At the ML-DFT (r2SCAN) level, B$_{3}$W$_{3}$Zr$_{2}$ [No. 127] shows a plasma energy ħω_p of 3.39 eV.